Surrogate-model predictions

β-silicon nitride, Se-for-N substitution adjacent to a Zr-for-Si substitution (SeN–ZrSi) by estimated HSE -> pair binding energy (positive if bound) for neutral pair from neutral constituents 1.58 eV
ferroelectric orthorhombic hafnium oxide, Se-for-O substitution adjacent to a Ta-for-Hf substitution (SeO–TaHf) by ML-estimated HSE (remark: shallow levels aren't counted) -> trap level Et − Ev (+3/+1) 1.54 eV
Si (silicon), substitutional Te dopant adjacent to interstitial Cu (Te_Si–Cu_i) by ML-HSE (remark: shallow levels aren't counted) -> trap level Et − Ev (+3/+2) 0.15 eV
4H-silicon carbide, Cu diffusing interstitially, 2+ charge state by ML-r²SCAN -> migration barrier 1.77 eV
zinc-blende InP (F-43m), Cu on In's site next to Se on P's site by ML-estimated HSE -> pair binding energy (positive if bound) for Cu_In⁻¹ + Se_P⁺¹ ⇌ (Cu_In-Se_P)⁰ 0.61 eV
GaN (gallium nitride), Te-for-N substitution adjacent to interstitial Na (Te_N–Na_i) by surrogate HSE -> pair binding energy (positive if bound) for neutral pair from neutral constituents -0.2 eV
zinc blende ZnS (F-43m), Na-for-Zn substitution adjacent to interstitial Be (Na_Zn–Be_i) by ML-HSE -> pair binding energy (positive if bound) for Na_Zn⁻¹ + Be_i⁰ ⇌ (Na_Zn-Be_i)⁻¹ 0.29 eV
monoclinic zirconia (P21/c), Ag-for-Zr substitution adjacent to interstitial O (Ag_Zr–O_i) by estimated HSE -> pair binding energy (positive if bound) for Fermi level at the host's own trapped hole's level 0.31 eV
rock salt tantalum carbide, P–vacancy pair moving on the C sublattice by ML-r²SCAN -> migration barrier 3.75 eV
cubic scandium oxide, Mg-for-Sc substitution adjacent to interstitial Be (Mg_Sc–Be_i) by estimated HSE (remark: shallow levels aren't counted) -> trap level Et − Ev (+2/+1) 0.08 eV
α-quartz SiO2 (P3221), Mg on Si's site next to interstitial N by ML-estimated HSE (remark: shallow levels aren't counted) -> trap level Et − Ev (+1/0) 2 eV
CaF2 (Fm-3m), Cr migration by the interstitial mechanism, fluorite-type, charge +3 by ML-r²SCAN -> migration barrier 2.58 eV
rutile SnO2 (P42/mnm), S on O's site next to Ta on Sn's site by surrogate HSE -> pair binding energy (positive if bound) for S_O⁺⁶ + Ta_Sn⁺¹ ⇌ (S_O-Ta_Sn)⁺⁷ -1.1 eV
bixbyite In2O3 (Ia-3), Ca on In's site next to interstitial H by ML-predicted HSE -> pair binding energy (positive if bound) for EF at the CBM 0.74 eV
C (Fd-3m), interstitial Be next to interstitial Cu by ML-estimated HSE -> pair binding energy (positive if bound) for neutral pair from neutral constituents 1.7 eV
bulk 2H-tungsten diselenide, Au diffusing interstitially, 1- charge state by ML-predicted HSE -> migration barrier 1.13 eV
AlAs (aluminum arsenide), Mg-for-Al substitution adjacent to interstitial Li (Mg_Al–Li_i) by ML-HSE -> pair binding energy (positive if bound) for EF at midgap 0.51 eV
GaAs (gallium arsenide), Te-for-As substitution adjacent to interstitial Mn (Te_As–Mn_i) by estimated HSE -> pair binding energy (positive if bound) for Te_As⁺¹ + Mn_i⁰ ⇌ (Te_As-Mn_i)⁺¹ 0.07 eV
bixbyite yttrium oxide, Hf-for-Y substitution adjacent to interstitial Co (Hf_Y–Co_i) by surrogate HSE (remark: shallow levels aren't counted) -> trap depth Ec − Et (+4/+3) 5.06 eV
HfZrO4 (Pc), Y on Hf's site next to interstitial Li, an ordered alloy by ML-estimated HSE (remark: shallow levels aren't counted) -> trap level Et − Ev (0/-2) 5.33 eV
rhombohedral lanthanum aluminate (R-3c), F-for-O substitution adjacent to a Re-for-La substitution (FO–ReLa) by ML-HSE (remark: shallow levels aren't counted) -> trap level Et − Ev (-1/-2) 5.14 eV
ZnO (zinc oxide), Ti–vacancy pair moving on the Zn sublattice, neutral charge state by ML-r²SCAN -> migration barrier 1.54 eV
CuAu-I ordered InGaAs2, F-for-As substitution adjacent to a Mo-for-Ga substitution (FAs–MoGa), ordered alloy by ML-predicted HSE -> pair binding energy (positive if bound) for F_As⁺² + Mo_Ga⁰ ⇌ (F_As-Mo_Ga)⁺² 0.42 eV
zircon-type ZrSiO4, Ag diffusing interstitially, 2+ charge state by estimated HSE -> migration barrier 0.24 eV